Estimated by a model fitted to DFT

Q: What does ML-DFT-HSE06 give for the nickel-germanium pair (Ni_i–Ge_C) in 4H-SiC (remark: shallow levels aren't counted)?
A: The (+1/0) charge transition level above the VBM is 1.18 eV.